ML estimates for known or invented materials

ML-HSE06 hybrid DFT predicts that hexagonal MoPF (space group P63mc) has a predicted energy band gap of 1.24 eV.

ML-r2SCAN+rVV10 predicts that hexagonal Sc2Fr4I5Br5 (space group P63mc) has a predicted energy band gap of 2.88 eV.

ML-r2SCAN with HSE06 band edges gives the yttrium dicarbide–boron phosphide (001) interface (remark: this method failed a lab check) a Schottky barrier to the conduction band of 0.96 eV.

ML-r2SCAN+rVV10 with HSE06 band edges gives Cu2ZnSiTe4(110) (I-42m) deposited on strontium titanate (100) (Pm-3m), coincidence cell 2 a valence band offset of Cu2ZnSiTe4 with respect to SrTiO3 of 2.42 eV.